Estimates for ideal, clean interfaces

At the ML-r2SCAN+rVV10 level, a ScGe2(021) [Cmcm]/Ni3S2(10-11) [R32] stack shows a separation work of 1.65 J/m2.
According to ML-r2SCAN+rVV10, a Pb(100) [Fm-3m]/Th2N2Te(101) [I4/mmm] stack (remark: this method failed a lab check: work of separation) has a separation work of 0.7 J/m2.
At the ML-r2SCAN+rVV10 level, a ScAlN2(010) [Pmc2_1] [wurtzite (10-10)]/Ca3BiN(100) [Pm-3m] stack shows a separation work of 1.85 J/m2.
According to ML-r2SCAN+rVV10, Fd-3m YRh2(110) on Cmc21 Si2N2O(100) (remark: this method failed a lab check: work of separation) has a separation work of 3.28 J/m2.
At the ML-r2SCAN+rVV10 level, a NiSi2(110) [Fm-3m]/PdS(101) [P4_2/m] stack (remark: this method failed a lab check: work of separation) shows a separation work of 1.75 J/m2.
At the ML-r2SCAN+rVV10 level, Pnma CaSnO3(010) on F-43m AlP(100) shows a separation work of 2.41 J/m2.
According to ML-r2SCAN+rVV10, an InAs(110) [F-43m]/Sr3BiN(110) [Pm-3m] stack has a separation work of 0.7 J/m2.
According to ML-r2SCAN+rVV10, a Hf3Te2(001) [I4/mmm]/YTaO4(001) [P2/c] stack (remark: this method failed a lab check: work of separation) has a separation work of 0.53 J/m2.
At the ML-r2SCAN+rVV10 level, a Ti3AlN(110) [Pm-3m]/TiRe(100) [Pm-3m] stack shows a separation work of 5.92 J/m2.
At the ML-r2SCAN+rVV10 level, I-43m Pd16S7(110) on C2/m Hf2Te(001) shows a separation work of 2.27 J/m2.
At the ML-r2SCAN+rVV10 level, a BaZrN2(001) [P4/nmm]/Sr2In2O5(100) [Ima2] stack shows a separation work of 2.04 J/m2.
At the ML-r2SCAN+rVV10 level, a TiSi2(111) [Fddd]/LaOF(001) [P4/nmm] stack (remark: this method failed a lab check: work of separation) shows a separation work of 0.7 J/m2.
According to ML-r2SCAN+rVV10, P6/mmm ScB2(0001) on P6/mmm ThIr5(0001) has a separation work of 6.66 J/m2.
At the ML-r2SCAN+rVV10 level, I4/mmm MoSi2(001) on Im-3m Na(100) shows a separation work of 1.44 J/m2.
According to ML-r2SCAN+rVV10, a Si2N2O(110) [Cmc2_1]/Ca3BiN(110) [Pm-3m] stack has a separation work of 1.55 J/m2.
According to ML-r2SCAN+rVV10, an InGaO3(0001) [P6_3/mmc]/Ba3MgNb2O9(0001) [P-3m1] stack has a separation work of 1.11 J/m2.